Surrogate-model predictions

| crystal | functional | remark | work of separation W_sep [J m-2] |
|---|---|---|---|
| Cmcm ZrSi2(010) on F-43m AlSb(110) | ML-r2SCAN+rVV10 | this method failed a lab check: work of separation | 1.8 |
| RuO2(101) (P42/mnm) on a TiSe(10-10) (P63/mmc) substrate | ML-r2SCAN+rVV10 | - | 2.18 |
| Fd-3m Si(111) on Fm-3m BaSe(100) | ML-r2SCAN+rVV10 | - | 0.88 |
| Co2MnSi(111) (Fm-3m) on a WSe2(0001) (P63/mmc) substrate | ML-r2SCAN+rVV10 | this method failed a lab check: work of separation | 1.08 |
| In(110) (I4/mmm) on a Co2MnSi(111) (Fm-3m) substrate | ML-r2SCAN+rVV10 | - | 2.87 |
| Cr2O3(01-12) (R-3c) on a CuI(110) (F-43m) substrate | ML-r2SCAN+rVV10 | - | 0.45 |
| NbSb2(20-1) (C2/m) on a CaAl4O7(110) (C2/c) substrate | ML-r2SCAN+rVV10 | this method failed a lab check: work of separation | 0.81 |
| Nb5Te4(110) (I4/m) on an IrO2(110) (P42/mnm) substrate | ML-r2SCAN+rVV10 | - | 1.92 |
| P63/mmc C(0001) on C2/m TaSb2(001) | ML-r2SCAN+rVV10 | - | 0.69 |
| Te2SO7(010) (Pmn21) on a KSnAs(10-10) (P63mc) substrate | ML-r2SCAN+rVV10 | - | 0.42 |
| CaMg2N2(0001) (P-3m1) on a MnPS3(001) (C2/m) substrate | ML-r2SCAN+rVV10 | - | 0.6 |
| AlInN2(010) (Pmc21) [wurtzite (10-10)] on a BP(111)B (F-43m) substrate | ML-r2SCAN+rVV10 | - | 2.93 |